Output of a DFT surrogate for known or invented materials (not simulated directly):

ML-r²SCAN run on V2AgS5 (vanadium silver sulfide) [P212121, orthorhombic] finished: valence-band separation Ev1 − Ev2 within the VBM spin channel = 0.01 eV
ML-r2SCAN+rVV10 run on Rb2GdInF8 [C2/m] finished: valence-band separation Ev1 − Ev2 within the VBM spin channel = 0.03 eV
ML-r²SCAN run on Sr2CuF6 [Pba2] finished: valence-band separation Ev1 − Ev2 within the VBM spin channel = 0.00 eV
ML-r2SCAN+U+rVV10 run on KTlFe2Br8 [P-1] finished: valence-band separation Ev1 − Ev2 within the VBM spin channel = 0.01 eV
ML-r2SCAN+U run on CoSnF6 (cobalt tin fluoride) [P-1, triclinic] finished: valence-band separation Ev1 − Ev2 within the VBM spin channel = 0.07 eV
ML-r2SCAN+U run on SrCuF6 (strontium copper fluoride) [C2/m, monoclinic] finished: valence-band separation Ev1 − Ev2 within the VBM spin channel = 0.57 eV
ML-r2SCAN+rVV10 run on C20H30Cl2MnS8O4 [P-1, triclinic] finished: valence-band separation Ev1 − Ev2 within the VBM spin channel = 0.18 eV
ML-r2SCAN+U run on AgMn3AlO8 [Cm] finished: valence-band separation Ev1 − Ev2 within the VBM spin channel = 0.23 eV
ML-r2SCAN+U run on Li5Ba4MnO10 (lithium barium manganese oxide) [P-1, triclinic] finished: valence-band separation Ev1 − Ev2 within the VBM spin channel = 0.02 eV
ML-r2SCAN+U run on Ra2CoMoO6 (radium cobalt molybdenum oxide) [Fm-3m, cubic] finished: valence-band separation Ev1 − Ev2 within the VBM spin channel = 0.02 eV
ML-r2SCAN+rVV10 run on NaLa6OsI12 [R-3] finished: valence-band separation Ev1 − Ev2 within the VBM spin channel = 0.02 eV
ML-r2SCAN+U run on Li2Cr3Cl2F6 [P21/c, monoclinic] finished: valence-band separation Ev1 − Ev2 within the VBM spin channel = 0.00 eV